Machine-learned estimates follow: all values approximate what the named method would give, and none is a calculation or measurement. Some random noise has been added.

Within the ML-HSE06 approximation, the association energy (energy released on pairing, with all species neutral) for a pair of adjacent defects in AlN (P63mc) comprising interstitial Mn and an interstitial W atom takes the value 1.3 eV.
What does ML-HSE06 give for the complex binding energy (sum of the two neutral formation energies minus that of the neutral pair) of H on the O sublattice with substitutional P on the Ge site as its nearest neighbour in GeO2 (P42/mnm)? 1.6 eV.
[ML-HSE06] The binding energy (separated minus paired, all defects neutral) for substitutional P on the As site and Al at an interstitial site in adjacent positions in the InGaAs2 (P-4m2) lattice is 0.9 eV.
The ML-HSE06 result for the neutral complex binding energy of the Pt interstitial immediately neighbouring the Ge-on-In substitution in zinc-blende InP is about 0.02 eV.
